Neural-network predictions:

With ML-DFT-r2SCAN, we obtain for BaLu₂O₄ in Pnma, orthorhombic (T = 300 K) an isotope-pure lattice thermal conductivity (LTC) of 6.7 W/m·K.
With ML-DFT-r2SCAN, we obtain for CsMg(CO3)F in P-62m (at 300 K) an isotope-pure lattice thermal conductivity (LTC) of 1.91 W/m·K.
Calculations on NaCuSe₂ in Pnnm, orthorhombic with ML-DFT-r2SCAN yield a Tr(κL)/3 of the isotopically pure material at 300 K (BTE, r2SCAN functional) of 2.96 W/m·K.
With ML-DFT-r2SCAN, we obtain for Li2O2(CO3) in C2/c (at 300 K) an isotope-pure lattice thermal conductivity (LTC) of 1.84 W/m·K.